film of indium (101) on zinc metatitanate (0001) by ML-r2SCAN+rVV10 (remark: this method failed a lab check) => work of separation 0.82 J/m²
film of palladium (001) on B-ended vanadium diboride (0001) by ML-r2SCAN+rVV10 (remark: this method failed a lab check) => work of separation 4.21 J/m²